# Properties predicted by machine learning for materials that may not exist (not first-principles results)

| Crystal | Symmetry | Case | Method | Migration energy [eV] |
|---|---|---|---|---|
| GaN | F-43m | N vacancy hopping, ion charge: -3, path: the easiest | ML-r²SCAN on a learned potential's paths | 2.93 |
| CoNiSi4 | P4/mmm | Si_i migration, path: the easiest | ML-r²SCAN on a learned potential's paths | 1.33 |
| MnTi4O9 | Pmmn | Mn vacancy hopping, ion charge: 2, path: the easiest | ML-r²SCAN on a learned potential's paths | 1.20 |
| CdP4Se5 | I-4m2 | Se_i migration, path: the easiest | ML-r²SCAN on a learned potential's paths | 0.53 |
| ordered Mg0.5Zn0.5S | P-4m2 | Mg_i migration, ion charge: 2, path: the easiest | ML-HSE06 on a learned potential's paths | 0.84 |
| MgGa2O4 | Pm | Mg vacancy hopping, ion charge: 2, path: the easiest | ML-HSE06 on a learned potential's paths | 1.06 |
| Th6Cd7 | Pbam | Th_i migration, path: the easiest | ML-r²SCAN on a learned potential's paths | 0.55 |
| La3Ge4 | P-6 | Ge_i migration, path: the easiest | ML-r²SCAN on a learned potential's paths | 0.44 |
| Rb2Pt | Fm-3m | Rb_i migration, path: the easiest | ML-HSE06 on a learned potential's paths | 0.30 |
| Mg2CaWN4 | Fddd | Ca migration by the interstitial mechanism, charge: 2, path: the easiest | ML-HSE06 on a learned potential's paths | 0.60 |
| Se | P63/mmc | Se vacancy hopping, path: the easiest | ML-r²SCAN+rVV10 on a learned potential's paths | 0.53 |
| foordite (SnNb2O6) | - | O vacancy hopping, ion charge: -2, path: the easiest | ML-HSE06 on a learned potential's paths | 0.85 |
| LiZn2AlS4 | Pc | Zn vacancy hopping, ion charge: 2, path: the easiest | ML-HSE06 on a learned potential's paths | 0.99 |
| Ga2O3 | R-3c | O vacancy hopping, ion charge: -2, path: the easiest | ML-r²SCAN+U on a learned potential's paths | 1.46 |
| Ti4GeSb7 | I212121 | Sb vacancy hopping, path: the easiest | ML-r²SCAN on a learned potential's paths | 0.58 |
| Fe3Mo | Fm-3m | Fe_i migration, path: the easiest | ML-r²SCAN on a learned potential's paths | 0.28 |
| ordered Hg0.25Zn0.75Te | P-43m | Zn_i migration, ion charge: 2, path: the easiest | ML-HSE06 on a learned potential's paths | 0.65 |
| AgInS2 | I-42d | Ag_i migration, ion charge: 1, path: the easiest | ML-HSE06 on a learned potential's paths | 0.06 |
| Nb3AsO10 | P-3m1 | O vacancy hopping, ion charge: -2, path: the easiest | ML-HSE06 on a learned potential's paths | 1.03 |
| La2Sn2O7 pyrochlore | - | O vacancy hopping, ion charge: -2, path: the easiest | ML-r²SCAN on a learned potential's paths | 0.77 |
| Sn3Bi | P1 | Sn_i migration, path: the easiest | ML-r²SCAN on a learned potential's paths | 0.19 |
| Ru2LuO | Cmcm | O migration by the vacancy mechanism, path: the easiest | ML-r²SCAN on a learned potential's paths | 2.47 |
| La5InSn3 | P63/mcm | La vacancy hopping, path: the easiest | ML-r²SCAN+rVV10 on a learned potential's paths | 0.78 |
| BaHfSi3O9 | P-6c2 | Ba_i migration, ion charge: 2, path: the easiest | ML-HSE06 on a learned potential's paths | 2.87 |
| ordered Hg0.4Zn0.6Se0.2S0.8 | I-4m2 | Zn_i migration, ion charge: 2, path: the easiest | ML-r²SCAN+rVV10 on a learned potential's paths | 0.56 |
| K2UO4 | F222 | O_i migration, path: the easiest | ML-HSE06 on a learned potential's paths | 1.24 |
| Fr2KCoCl6 | Immm | K migration by the interstitial mechanism, charge: 1, path: the easiest | ML-r²SCAN+U+rVV10 on a learned potential's paths | 0.34 |
| Sr2La2O5 | C2/m | La vacancy hopping, ion charge: 2, path: the easiest | ML-HSE06 on a learned potential's paths | 2.01 |
| WSeS | P-3m1 | W_i migration, ion charge: 2, path: the easiest | ML-r²SCAN on a learned potential's paths | 1.15 |
| LaPdAs | P63/mmc | La vacancy hopping, path: the easiest | ML-r²SCAN on a learned potential's paths | 2.39 |
| KThSe2F | P21/m | K migration by the vacancy mechanism, charge: 1, path: the easiest | ML-HSE06 on a learned potential's paths | 0.70 |
| BaHf(AsO4)2 | P-3 | O migration by the vacancy mechanism, charge: -2, path: the easiest | ML-r²SCAN on a learned potential's paths | 0.67 |